ML estimates for real and hypothetical materials (not calculations).

With ML-r2SCAN+rVV10, we obtain for platinum(001) bonded to anatase-structured titanium dioxide (001) (remark: this method failed a lab check) a work of separation W_sep of 1.38 J m-2.

With ML-r2SCAN+U, we obtain for Cr₃TeMo₃Se₂O₁₈ (P3̄1c, no. 163) a modulus of rigidity of 27.5 GPa.